Estimates from a network trained on simulations.

- Zr3Hg3WO12 (space group Amm2), at 300 K: ML-DFT-r2SCAN lattice thermal diffusivity 0.73 mm²/s
- Sn3 Ti1 (space group I4/mmm): ML-DFT-r2SCAN plasmonic quality −ε1/ε2 at 633 nm 0.10
- Ga1 Li1 O5 Y2 Zn1 (space group I-42d): ML-DFT-r2SCAN cohesive energy 5.47 eV/atom
- Ga1 Li1 Mn1 O3 (space group P-6): ML-DFT-HSE06 predicted least direct gap 2.69 eV
- Al1 N3 W1 (space group C2/m): ML-r2SCAN shifted to the HSE06 gap birefringence at long wavelengths 0.35
- a-Co24Fe56Hf7Zr13: ML-DFT-r2SCAN (remark: a learned potential made the glass) mean coordination 12.5
- Al4 La1 Ni1 (space group Pmma): ML-DFT-r2SCAN largest atomic moment 0.151 μB
- La1 Sc2 Zn1 (space group P4/mmm): ML-DFT-r2SCAN elastic constant (C66) 36.0 GPa
- As1 Cu1 O6 V1 (space group P-1): ML-DFT-r2SCAN Debye temperature 503 K
- Au1 Br1 Cl3 Fe1 (space group P1): ML-r2SCAN+rVV10 vibrational free energy (50 K) 26.2 meV/atom
- In4 Sr3 Zn2 (space group C2/m): ML-DFT-r2SCAN resistivity times mean free path along best axis 21.0 ×10⁻¹⁶ Ω m²
- Al1 Ni3 Sn4 (space group Pmm2): ML-DFT-r2SCAN bulk over shear modulus 2.07